ML estimates for possibly hypothetical materials (not simulated directly):

trigonal SrPd(PS4)2 [#147] by ML-r2SCAN meta-GGA => effective mass (holes) 1.26 m0
Ca10VO4(AsO4)5F2 [Pm] by ML-r2SCAN meta-GGA => effective mass (holes) 17.6 m0
rhombohedral Fr2KCaGdI8 [#160] by ML-r2SCAN+rVV10 => effective mass (holes) 1.89 m0
tetragonal NaLiHgO2 [#129] by ML-r2SCAN meta-GGA => effective mass (holes) 2.26 m0
erniggliite (Tl2SnAs2S6) by ML-r2SCAN+rVV10 => effective mass (holes) 1.30 m0
CsAcSe2 [R-3m] by ML-r2SCAN+rVV10 => effective mass (holes) 1.31 m0
KRbTa2O6 [R3m] by ML-r2SCAN meta-GGA => effective mass (holes) 2.28 m0
Ca12Te4S15O5 [C2] by ML-r2SCAN+rVV10 => effective mass (holes) 1.49 m0
tetragonal Tl4Mg3Cl10 [#139] by ML-r2SCAN+rVV10 => effective mass (holes) 1.92 m0
monoclinic MgIn2Te2Se2 [#5] by ML-r2SCAN+rVV10 => effective mass (holes) 0.62 m0
Ca4Ti4GeTe3O20 [P1] by ML-r2SCAN meta-GGA => effective mass (holes) 5.4 m0
monoclinic HfGa10Si2Ag2O22 [#8] by ML-r2SCAN meta-GGA => effective mass (holes) 12.7 m0
CrSrO4 [C2/c] by ML-r2SCAN meta-GGA => effective mass (holes) 3.6 m0
AlP3O6N2 [C2] by ML-r2SCAN+rVV10 => effective mass (holes) 4.6 m0
orthorhombic KF (potassium fluoride) [#38] by ML-r2SCAN meta-GGA => effective mass (holes) 4.5 m0
RhSbTe [P213] by ML-r2SCAN+D4, without spin-orbit coupling, averaged at 300 K => ⟨m_h*⟩ 0.289 m0
triclinic Li2Cr2Bi2WO14 [#2] by ML-r2SCAN+rVV10 => effective mass (holes) 8.2 m0
orthorhombic LiHgAsO4 [#63] by ML-r2SCAN meta-GGA => effective mass (holes) 1.69 m0
rhombohedral TlBiI [#166] by ML-r2SCAN+rVV10 => effective mass (holes) 0.35 m0
orthorhombic ordered KI0.25Br0.75 [#65] by ML-r2SCAN+rVV10 => effective mass (holes) 2.66 m0
monoclinic K2Nb2Ga2Mo4O21 [#9] by ML-r2SCAN meta-GGA => effective mass (holes) 12.9 m0
monoclinic ordered CsNaCdTe1.5Se1.5 [#9] by ML-r2SCAN+rVV10 => effective mass (holes) 1.29 m0
triclinic Cu3Bi5Pd5S2O15 [#2] by ML-r2SCAN meta-GGA => effective mass (holes) 3.9 m0
orthorhombic Ga3TaO7 [#63] by ML-r2SCAN meta-GGA => effective mass (holes) 2.18 m0
Fr2K9RbS6 [P-1] by ML-r2SCAN meta-GGA => effective mass (holes) 6.7 m0
Na3ErBr6 [P21/c] by ML-r2SCAN+rVV10 => effective mass (holes) 3.3 m0
Ca3MnTe4 [P-4m2] by ML-r2SCAN+rVV10 => effective mass (holes) 2.98 m0
trigonal Zn15Ti4O24 [#164] by ML-r2SCAN+U => effective mass (holes) 2.94 m0
Sn5Hf3Ti2O15 [R3m] by ML-r2SCAN meta-GGA => effective mass (holes) 2.14 m0
tetragonal ordered Li2GeSe0.75S2.25 [#81] by ML-r2SCAN meta-GGA => effective mass (holes) 1.95 m0
orthorhombic Ca2Be(SO4)F4 [#38] by ML-r2SCAN+rVV10 => effective mass (holes) 5.6 m0
tetragonal PtCrNpO6 [#102] by ML-r2SCAN+U => effective mass (holes) 7.2 m0